Approximate values from a learned model for possibly hypothetical materials (not calculations).

La2MnPaO6 (P21/c)
functional: ML-r2SCAN+U
me*: 7.0 m_e

AlMg₇Pr₂₄(104) slab (P4/mmm)
functional: ML-r2SCAN meta-GGA
specific surface energy: 0.86 J m-2

TaNiTe₂ bilayer
functional: ML-r2SCAN+rVV10
remark: this method failed a lab check
work of separation: 0.372 J m-2

TaNi₂Ga/6H-SiC(0001) Schottky contact
functional: ML-r2SCAN meta-GGA
interfacial energy per unit area (γ_int): 1.69 J m-2

amorphous Si48Mo39Y13 oxide
functional: ML-r2SCAN+rVV10
remark: a learned potential made the glass
density: 3.67 g/cm^3

Sn₅Ag₉Sr₇(10-13) slab (P-3m1)
functional: ML-RPBE
*CO adsorption energy ΔE from RPBE: -0.66 eV

Pt(111) on BeO(10−10) (wurtzite structure)
functional: ML-r2SCAN+rVV10 with HSE06 band edges
electron barrier height: 6.16 eV

Ni(001) on CaTiO3(100) (orthorhombic perovskite structure)
functional: ML-r2SCAN+rVV10
remark: this method failed a lab check
work of separation: 1.55 J m-2